{"formula": "SrP2Al10", "sg": "Cmcm", "xc": "ML-DFT-r2SCAN", "plasma frequency [eV]": 4.79}